Surrogate-model predictions

Formula	Space group	Case	Method	Remark	Result
4H-SiC	-	complex of the Sr_Si substitutional defect and C substituting for Si at nearest-neighbour separation	ML-predicted HSE06	-	binding energy (positive if they attract) (C_Si(0) + Sr_Si(+1) → C_Si–Sr_Si(+1)) 1.26 eV
ZrO2	-	interstitially diffusing Pt with charge +2, tetragonal	ML-predicted r2SCAN	-	energy barrier for diffusion (excluding formation) 2.24 eV
θ-Al2O3	C2/m	Be_Al substitutional defect next to Mg at a site normally held by Al	estimated HSE06	shallow levels aren't counted	ε(+1/0) referenced to the valence band edge 0.33 eV
cubic Y2O3	-	one Co atom in an interstitial position immediately neighbouring Cu on the Y sublattice	surrogate HSE06	-	complex binding energy with E_F at the conduction band's bottom 0.64 eV